A fitted model's guesses for possibly hypothetical materials.

When an AlAs(110)/cubic C(111) junction is calculated with ML-r2SCAN+rVV10 with HSE06 band edges, the valence band lineup (AlAs measured from C) is -0.1 eV.
We ran ML-r2SCAN+rVV10 with HSE06 band edges on a Tb2O2Te(101)/monoclinic Ga2O3(100) junction (remark: 4f levels left out) and found that its valence band lineup (Tb2O2Te measured from Ga2O3) is 3.6 eV.
We ran ML-r2SCAN+rVV10 with HSE06 band edges on a FeSe2(010)/Ca5P3O12F(0001) junction and found that its valence band lineup (FeSe2 measured from Ca5P3O12F) is 2.8 eV.
We ran ML-r2SCAN+rVV10 with HSE06 band edges on a Bi2Se3(0001)/Dy2O3(110) junction (remark: 4f levels left out) and found that its valence band lineup (Bi2Se3 measured from Dy2O3) is 0.5 eV.
We ran ML-r2SCAN+rVV10 with HSE06 band edges on a ZrSe3(001)/MgH2(100) junction and found that its valence band lineup (ZrSe3 measured from MgH2) is 1.3 eV.
We ran ML-r2SCAN+rVV10 with HSE06 band edges on a MgBr2(0001)/NaYS2(10-14) junction and found that its valence band lineup (MgBr2 measured from NaYS2) is -2.3 eV.
When a SnO2(100)/Sr2B2O5(001) junction, lattice match 2 is calculated with ML-r2SCAN+rVV10 with HSE06 band edges, the valence band lineup (SnO2 measured from Sr2B2O5) is -0.4 eV.
When a BaZrO3(100)/SrP(10-10) junction is calculated with ML-r2SCAN+rVV10 with HSE06 band edges, the valence band lineup (BaZrO3 measured from SrP) is -3.7 eV.
We ran ML-r2SCAN+rVV10 with HSE06 band edges on a P(010)/SrTiO3(110) junction and found that its valence band lineup (P measured from SrTiO3) is 2.7 eV.
We ran ML-r2SCAN+rVV10 with HSE06 band edges on a Bi2MoO6(100)/Cu3TaS4(100) junction and found that its valence band lineup (Bi2MoO6 measured from Cu3TaS4) is -1.7 eV.
We ran ML-r2SCAN+rVV10 with HSE06 band edges on Fm-3m SrO(100) on F-43m AlP(110) and found that its valence band lineup (SrO measured from AlP) is -1.5 eV.
When a Li2CN2(100)/Si(110) junction is calculated with ML-r2SCAN+rVV10 with HSE06 band edges, the valence band lineup (Li2CN2 measured from Si) is -2.4 eV.
When a K2O(111)/BaS(100) junction, lattice match 2 is calculated with ML-r2SCAN+rVV10 with HSE06 band edges, the valence band lineup (K2O measured from BaS) is 0.8 eV.
When P21 HfZrO4(001) [ferroelectric hafnia (100)] on P63/mmc LaSeF(10-12), fit 2 is calculated with ML-r2SCAN+rVV10 with HSE06 band edges, the valence band lineup (HfZrO4 measured from LaSeF) is -2.5 eV.
We ran ML-r2SCAN+rVV10 with HSE06 band edges on a Cu2O(110)/PbSe(110) junction, lattice match 3 and found that its valence band lineup (Cu2O measured from PbSe) is -0.2 eV.
We ran ML-r2SCAN+rVV10 with HSE06 band edges on an Ag2O(100)/Li3P(10-10) junction and found that its valence band lineup (Ag2O measured from Li3P) is -0.5 eV.